These calculated values have been blurred a little, so none is exact

Task: estimate the approximate HSE06 result for the point defect V_Ga in GaN (gallium mononitride).
Answer: (−1/−2) level's depth below the conduction band minimum 1.24 eV